Ho5Ni2Bi [R3m, rhombohedral] was studied in ML-DFT (r2SCAN) (remark: without LO-TO splitting), where its top zone-centre optical mode equals 172 cm-1.
the a-SiO2/a-HfO2 interface with Na–V oxide interlayer (cation ratio 50:50) was studied in ML-DFT (r2SCAN) (remark: a learned potential made the glass; this method failed a lab check; the HfO2 is largely crystalline), where its ΔVt equals -1.096 V.
Within ML-DFT (r2SCAN), Sc2Al3Si [Pmm2] is found to have a formation enthalpy of -0.49 eV atom⁻¹.
Within ML-DFT (r2SCAN), the ScPd3/β-Ga2O3(001) interface is found to have an interfacial energy of -0.27 J/m².